These calculated values have been blurred a little, so none is exact

crystal & symmetry & system & functional & remark & result \\
\hline
monoclinic HfO2 & P21/c & N_O substitutional defect directly beside a single Ca atom replacing Hf & approximate HSE06 & - & complex binding energy for total charge 0 1.39 eV \\
α-Al2O3 & R-3c & first-neighbour pair formed by the Zn_Al substitutional defect and C substituting for O & approximate HSE06 & C_O–Zn_Al(-2) is lower with its parts further apart & association energy for C_O(-1) + Zn_Al(-1) → C_O–Zn_Al(-2) -0.55 eV \\